Machine-learning estimates, not calculations

Fe(111)/Zr3Al3C5(0001) by ML-estimated r2SCAN+rVV10 -> work of separation 2.82 J/m2
Mo3Te4(10-11)/KI(100) by ML-estimated r2SCAN+rVV10 (remark: this method failed a lab check: work of separation) -> work of separation 0.38 J/m2
ZnSe(111)A/KTbS2(0001) by ML-estimated r2SCAN+rVV10 -> work of separation 0.33 J/m2
Rh(001) on Si-ended Mo3Si(110) (A15 structure) by ML-estimated r2SCAN+rVV10 (remark: this method has passed no lab check, and failed one on pairs that react) -> work of separation 4.98 J/m2
I4/mmm In(101) on Pa-3 PdSb2(111) by ML-estimated r2SCAN+rVV10 -> work of separation 2.09 J/m2
Ni5Ge3(110)/Nb3Te(100) by ML-estimated r2SCAN+rVV10 -> work of separation 3.75 J/m2
Pm-3m TiIr3(111) on I4/mmm Pa(101) by ML-estimated r2SCAN+rVV10 -> work of separation 5.23 J/m2
Pm-3m PrB6(111) on Fm-3m K2Pt(110) by ML-estimated r2SCAN+rVV10 (remark: this method failed a lab check: work of separation) -> work of separation 1.04 J/m2
Si2CN4(100)/BaMg2Sb2(0001) by ML-estimated r2SCAN+rVV10 -> work of separation 1.2 J/m2
P-3m1 Ta2C(10-10) on P63/mmc AgAlO2(11-20) by ML-estimated r2SCAN+rVV10 (remark: this method failed a lab check: work of separation) -> work of separation 3.48 J/m2
t-ZrO2(100)/PbS(110) by ML-estimated r2SCAN+rVV10 -> work of separation 0.74 J/m2
NaTmS2(10-14)/SiS2(010) by ML-estimated r2SCAN+rVV10 -> work of separation 0.29 J/m2
I-42m Ag2BaGeS4(100) on Cmcm La3TaO7(110) by ML-estimated r2SCAN+rVV10 -> work of separation 0.97 J/m2
Pnma Sr3SiO(010) on I23 Bi12SiO20(100) by ML-estimated r2SCAN+rVV10 -> work of separation 1.5 J/m2
Ir(100)/W2C(111) by ML-estimated r2SCAN+rVV10 -> work of separation 5.56 J/m2
TaN(11-20) (P-6m2)/Ir2P(111) by ML-estimated r2SCAN+rVV10 -> work of separation 3.6 J/m2